Neural-network predictions for real and hypothetical materials (not calculations)

At the ML-HSE06 level, a (001)-oriented CdRuS3 surface (Pnma) (from the bulk band edges) shows an ionization potential of 5.73 eV.
According to ML-HSE06, the (10-14) surface of ScZnPO (R-3m) (from the bulk band edges) has an ionization potential of 4.32 eV.
According to ML-r2SCAN, a (13-1)-oriented H8C9O4 surface (C2/c) (from the bulk band edges) has an ionization potential of 5.73 eV.
According to ML-HSE06, a (211) slab of BiGaO2(CO3) (Pbcm) (from the bulk band edges) has an ionization potential of 7.94 eV.
According to ML-HSE06, a (120)-oriented LaAlN2 surface (Pna21) (from the bulk band edges) has an ionization potential of 3.50 eV.
At the ML-HSE06 level, a (114)-oriented MgV2O4 surface (I41/a) (from the bulk band edges) shows an ionization potential of 5.36 eV.
At the ML-r2SCAN level, a (010)-oriented CaMg3Ga4B4O16 surface (P21/c) (from the bulk band edges) shows an ionization potential of 7.47 eV.
According to ML-HSE06, a (11-20)-oriented MgZnSeS surface (R3m) (from the bulk band edges) has an ionization potential of 6.38 eV.